Machine-learned estimates follow: all values approximate what the named method would give, and none is a calculation or measurement. Some random noise has been added.

The surrogate r2SCAN number for the energy of segregation (dopant at the optimal interface site minus dopant in the semiconductor) of Pd at an interstitial site at the interface of Ge(001) with an overlayer of YPt3 (remark: an idealized interface) is -0.59 eV.
Here the solute segregation energy (energy with the dopant at its preferred interface site less that with it in the semiconductor) for one F atom in an interstitial position at the boundary between Si(111) and a film of YGa (relaxed from COD 2310244) (remark: an idealized interface) is given by surrogate r2SCAN as -4.77 eV.
The table lists the surrogate r2SCAN solute segregation energy (energy with the dopant at its preferred interface site less that with it in the semiconductor) for substitutional N on the Si site at the CaSi (CrB type)/SiGe(001) interface (remark: an idealized interface) as -1.4 eV.
Property: segregation energy (minimum dopant energy over interface sites minus its energy within the semiconductor); system: an interface between BaGe and Si(001) containing the Cu interstitial (remark: an idealized interface); surrogate r2SCAN value: -0.8 eV.
We report the surrogate r2SCAN dopant segregation energy (positive if the dopant prefers the semiconductor interior to every interface site) for an extra N atom between lattice sites at the Si(001) face beneath a layer of amorphous Zn0.7Zr0.3O1.3 (remark: an idealized interface; a learned potential made the glass) as about -2.3 eV.
In this work, the segregation energy (final minus initial energy as the dopant leaves the semiconductor interior for the best interface site) for the N_i defect at the junction of Pd (fcc) and SiGe(001) (remark: an idealized interface) at the surrogate r2SCAN level is -1.3 eV.
Entry for substitutional Sn at the interface that Ge(111) forms with CoSi (remark: an idealized interface): surrogate r2SCAN interfacial dopant segregation energy = -0.6 eV.
